# Learned estimates of DFT results (not first-principles results)

[ML-r²SCAN] amorphous Si12.8Ta11.5La8.5O67.2 (remark: a learned potential made the glass): formation energy per atom = -3.16 eV per atom
[ML-r²SCAN] a-HfSiO4 with a crystalline TcZrC2 metal gate, with 7 O/nm² at the interface (remark: a learned potential made the glass; this method failed a lab check): gate electrode EWF = 4.37 eV
[ML-r²SCAN] amorphous Si43Ti39Sc18 oxynitride with 31% N (remark: a learned potential made the glass): formation energy per atom = -2.44 eV per atom
[ML-r2SCAN with hybrid band edges] amorphous Sc0.8B0.2O1.5 on Ge (remark: a learned potential made the glass; this method failed a lab check): conduction-edge offset (Sc0.8B0.2O1.5 relative to Ge) = 2.92 eV